Surrogate-model predictions

## zinc-blende ZnSe, Zn-site Ge with an adjacent Zn vacancy, q = -2
ML-predicted HSE06 results
hopping barrier for long-range diffusion: 1.67 eV

## Al2O3 (R-3c), O-site P with an adjacent O vacancy in the +1 charge state, corundum
ML-predicted HSE06 results
migration barrier: 2.67 eV

## BeO (P63mc), migration of interstitial Br, wurtzite, charge +1
surrogate HSE06 results
activation energy for migration: 1.87 eV

## Y2O3 (Ia-3), copper migration by the interstitial mechanism, bixbyite, charge +2
estimated r2SCAN results
migration enthalpy: 1.07 eV

## GaAs, interstitial Ta in the +3 charge state, zinc-blende
ML-predicted HSE06 results
migration barrier: 1.82 eV

## GeO2 (P42/mnm), interstitial N diffusion, rutile, charge -3
ML-r2SCAN results
diffusion barrier: 1.74 eV

## YOF (R-3m), interstitial Ta atoms, q = 0, rhombohedral
estimated HSE06 results
migration barrier: 1.65 eV

## 3C-SiC, In_Si–V_Si pair [+3]
ML-r2SCAN results
diffusion barrier: 6.01 eV